Approximate values: calculated results with some random noise added.

The predicted trap level E$_t$ − E$_v$ (−/2−) for Ga on Si's site next to Mg on Si's site in 4H-SiC (P63mc), using approximate DFT (r2SCAN), is 1.00 eV.
If approximate DFT (r2SCAN) is used for a substitutional Te impurity (Ge or Si site) at the Si$_{0.5}$Ge$_{0.5}$-on-Si(001) interface (1.69×10¹⁴ per cm²) (remark: the alloy is an ordered stand-in), the resulting dopant energy at the interface relative to that in bulk Si$_{0.5}$Ge$_{0.5}$ is -0.04 eV.
Modelling a Cl–vacancy defect pair (Cl$_{S}$–Vac$_{Mo}$) in 2H-molybdenum(IV) sulfide with approximate hybrid DFT (HSE06), one finds that the trap level E$_t$ − E$_v$ (0/−) is about 0.6 eV.
Q: What is the approximate PBE0 trap level E$_t$ − E$_v$ (0/2−) for a Nb–vacancy defect pair (Nb$_{Sn}$–Vac$_{Sn}$) in rutile stannic oxide (remark: the host may rearrange around Nb_Sn–v_Sn(0); Nb_Sn–v_Sn can rearrange into a lower defect)? A: about 1.8 eV.
Entry for lead occupying Ge or Si lattice sites at the interface of germanium on (001)-oriented silicon (0.84×10¹⁴ per cm²): approximate DFT (r2SCAN) energy of segregation from the silicon interior to the interface = about 0.0 eV.
For In for Si in plane 2 (site 4, with 1 Ti and 4 Si as neighbours) at a contact of amorphous Ti0.33Si0.67 on Si, sample 1, the segregation energy E$_{seg}$ from the bulk at the approximate r2SCAN (VASP, relaxed, spin orbit: False) level of theory is -1.05 eV.
The approximate DFT (r2SCAN) prediction for the Gibbs energy of GB segregation of W with vanadium in solid solution (850 K) is -0.07 eV.
Approximate hybrid DFT (HSE06) trap level E$_t$ − E$_v$ (3+/2+) for C on O's site in HfZrO4 (Pc, an ordered alloy): about 3.26 eV.
Here the pairing energy for neutral defects (energy released on pairing) for a B–P defect pair (B$_{Si}$–P$_{Si}$) in β-carborundum is given by approximate hybrid DFT (HSE06) as 2.14 eV.
The predicted E$_{mig}$ for 3D diffusion for migration of the B interstitial in bcc molybdenum (#229), using approximate DFT (r2SCAN), is 0.80 eV.
Approximate DFT (r2SCAN) trap level E$_t$ − E$_v$ (2+/+) for a N–N defect pair (N$_{O}$–N$_{O}$) in alpha-aluminium oxide: 1.18 eV.
The entry for the interface of Al$_{0.75}$Ga$_{0.25}$As$_{0.8125}$P$_{0.1875}$ with AlAs grown on GaAs(001) records the approximate HSE06 with spin–orbit coupling valence band offset (Al$_{0.75}$Ga$_{0.25}$As$_{0.8125}$P$_{0.1875}$ relative to AlAs) as about 0.10 eV.
What does approximate dielectric-dependent hybrid with spin–orbit coupling give for the conduction band offset (β-Ga$_2$O$_3$ relative to β-Al$_{0.5}$In$_{0.25}$Ga$_{1.25}$O$_3$) of β-Al0.5In0.25Ga1.25O3/β-Ga2O3 on β-Al0.5In0.25Ga1.25O3(010)? 0.07 eV.
At the approximate DFT (r2SCAN) level, the upper bound on the migration barrier in the (0 0 1) plane for Sb migration by the interstitial mechanism in GeO2 (P42/mnm, rutile, charge +5) is about 2.36 eV.
Note on an Al–N defect pair (Al$_{Ga}$–N$_{O}$) in indium gallium zinc oxide (InGaZnO$_4$) (#10, an ordered alloy): pairing energy for neutral defects (energy released on pairing) with approximate hybrid DFT (HSE06) is about -0.04 eV.
Within the approximate hybrid DFT (HSE06) approximation, the energy at the top of the highest solute-atom jump for F migration by the vacancy mechanism in SnO2 (P42/mnm, rutile, on O's site, paired with a vacancy of O, charge +1) (remark: The lowest form has the vacancy as far from the guest as the definition allows, so they may repel, and be kept together only by the definition; In r2SCAN, at the highest saddle, a mostly filled level lies 0.13 eV above the host's conduction edge, so with that method's gap the defect may not hold this charge there) takes the value 2.6 eV.
[approximate hybrid DFT (HSE06)] The pairing energy for Mn$_{Ga}^{0}$ + Li$_{i}^{+}$ → (Mn$_{Ga}$-Li$_{i}$)$^{+}$ (energy released on pairing) for a Mn–Li defect pair (Mn$_{Ga}$–Li$_{i}$) in wurtzite gallium(III) nitride is 0.09 eV.
